formula	space group	case	method	remark	result
amorphous La52Te32S16	-	-	ML-r2SCAN+rVV10	a learned potential made the glass	Young's modulus 46.5 GPa
ZrSe3 monolayer/Bi(01-12)	-	-	ML-r2SCAN+rVV10	-	unrelaxed interfacial cleavage energy 0.52 J m-2
Rb2TlCO7P	P21/m	-	ML-HSE06	-	predicted band gap 3.16 eV
LuAG (lutetium aluminum garnet)	-	-	ML-r2SCAN	-	average linear thermal expansion coefficient at 300 K 6.8 ppm/°C
R-3m CuGaO2(01-12) on P4/nmm AgLaOS(001)	-	-	ML-r2SCAN+rVV10	this method failed a lab check	work of separation W_sep 0.84 J m-2
(10-2) NbAlCa2O6 surface	P21/c	-	ML-r2SCAN+rVV10	-	ionization potential 5.49 eV
V9CaSr3C3O29	P21/c	neutral Va_O center, O-rich conditions	ML-r2SCAN	-	formation energy E_f 1.49 eV
Ga2InOs	Pmn21	-	ML-r2SCAN+rVV10	-	bulk modulus K 127 GPa